ML-r²SCAN with HSE06 band edges predicts that an interstitial H atom in O9 Si2 Sr3 Zr1 [P21/c, monoclinic] (optimal growth conditions for forming the defect) (remark: further charges may be stable) has a formation energy with Fermi level in mid gap of 1.07 eV.